Machine-learning estimates, not calculations

We ran ML-r²SCAN+rVV10 on P63/mmc MnBi(10-10) on P-3m1 BaMg2Bi2(0001) (remark: this method failed a lab check: work of separation) and found that its work of separation is 0.6 J m⁻².

We ran ML-r²SCAN+rVV10 on NbAs2(20-1)/Nb2GaC(0001) and found that its work of separation is 3.9 J m⁻².

We ran ML-r²SCAN+rVV10 on FeNi3(100)/LaOCl(001) (remark: this method failed a lab check: work of separation) and found that its work of separation is 0.8 J m⁻².

When ScPt(111)/Pt(111) is calculated with ML-r²SCAN+rVV10, the work of separation is 4 J m⁻².

We ran ML-r²SCAN+rVV10 on Pm-3m YPd3(100) on Fm-3m SrCl2(110) (remark: this method failed a lab check: work of separation) and found that its work of separation is 0.8 J m⁻².

When P63/mmc Zr(10-11) on R3m KBrO3(11-20) is calculated with ML-r²SCAN+rVV10 (remark: this method failed a lab check: work of separation), the work of separation is 8.6 J m⁻².

We ran ML-r²SCAN+rVV10 on the Sr(111)–Li-terminated γ-LiAlO2-type LiAlO2(101) interface (remark: this method failed a lab check: a work of adhesion's change between two substrates) and found that its work of separation is 0.6 J m⁻².

When Ti(0001) on LiYF4(101) (scheelite structure) is calculated with ML-r²SCAN+rVV10 (remark: this method failed a lab check: a work of adhesion's change between two substrates), the work of separation is 1 J m⁻².

We ran ML-r²SCAN+rVV10 on Th(100)/Mo2C(111) and found that its work of separation is 3.7 J m⁻².

When Pm-3m NdHg(100) on Pmmn Ag3Sn(001) is calculated with ML-r²SCAN+rVV10, the work of separation is 2.1 J m⁻².

We ran ML-r²SCAN+rVV10 on Fd-3m LaRu2(100) on Pnma YScO3(100) (remark: this method failed a lab check: work of separation) and found that its work of separation is 1.7 J m⁻².

We ran ML-r²SCAN+rVV10 on Fd-3m Ge(100) on I4/mmm Ca4As2O(001) and found that its work of separation is 1 J m⁻².

When FePt(001)/K2Te(111) is calculated with ML-r²SCAN+rVV10 (remark: this method failed a lab check: work of separation), the work of separation is 0.8 J m⁻².

When Ta3B2(110)/K2Se(110) is calculated with ML-r²SCAN+rVV10 (remark: this method failed a lab check: work of separation), the work of separation is 1 J m⁻².

When the Nb(110)–lithiophosphate-type Li3PO4(110) interface is calculated with ML-r²SCAN+rVV10 (remark: this method failed a lab check: a work of adhesion's change between two substrates), the work of separation is 0.7 J m⁻².

When CuAlSe2(110)/Na2O(110) is calculated with ML-r²SCAN+rVV10, the work of separation is 1.7 J m⁻².